Estimates, from a fitted model

Each compound, then its ML-estimated characteristic Debye temperature [K]
Ba₀.₈₅Ir₃.₈₈Ni₀.₁₂As₁₂ | 302
Cu₂.₉₅Ag₀.₀₅SbSe₄ | 236
AlIn₂Fe₅ | 312
Ti₂Si₂AgRh₅ | 331
TbY2 | 204
Cu₀.₇₄Hg₀.₂₆S₂ | 285
NbHfVMoW | 283
HoCu₄Zn | 298
Nb₇Cd | 252
Tb0.8Fe0.85Rh0.15P | 378
Zr₅Ni₄Ge | 330
CdAu₄ | 164
SrIn2Fe2 | 231
C4O4F2S4Cl3 | 185
Ti₃Al₀.₄₇Ga₀.₅₃ | 461
TbGa3Mo | 326